# A fitted model's guesses

When Ba3S2O9 (C2/c) is calculated with ML-HSEsol (remark: without LO-TO splitting), the highest zone-center phonon is 1125 cm⁻¹.